Task: estimate the ML-r²SCAN result for Mg₅ZrPd₆ in Immm, No. 71.
Answer: heat of formation -0.69 eV per atom

Q: What does ML-r²SCAN give for BaLaLuNi₂AuBi₄ in P1̄, No. 2?
A: The heat of formation is -0.67 eV per atom.